Estimates, from a fitted model

# ML-estimated lattice contribution to the thermal conductivity [W/(m K)]; ML-estimated volume per atom V₀ [Å³]; ML-estimated shear modulus [GPa]
CuIn0.42Al0.58Te2 | 4.21 28.1 22
Cu3SnN7 | 4.91 13.02 24
Cu0.3Ag0.7InTe2 | 1.48 31.7 16
GeGaS3 | 4.40 21.2 20
Y5(GeP)2 | 3.27 23.6 48
Si3Ru (P42/mnm) | 8.7 14.09 100
Mn2TeS3 | 2.97 21.2 29
OsAl3 | 5.5 15.64 90
Ta9Rh4Sb6Pd | 6.0 19.60 63
Zn9Si3Sb6P4 | 4.44 22.6 37
Bi2Te2.45Se0.55 | 1.05 32.9 19
Na3Co4Te3S3 | 2.83 20.4 21
Rb4Na3Bi3Te2S6 | 0.57 31.1 12
Cd2InSi2P5 | 7.6 21.7 38
Fe0.9Co0.1As2 | 11.7 15.23 110
LaInBi2 | 1.54 30.4 21
Zr3Zn3NiBi3As2 | 2.32 21.5 37
In0.1Ga0.9Sb | 10.4 29.1 31
HoNi0.32Co0.68Sb | 2.84 20.2 53
Al2.328Ge0.684Fe0.0994Ni1.8886 | 5.8 13.54 77
La2PtBi | 2.02 29.5 26
NiSi0.93Ge0.07 | 7.2 12.16 79
Eu0.96Fe3.92Ru0.08Sb11.94 | 1.60 22.6 53
Tl3Cr3WS8 | 1.83 20.5 30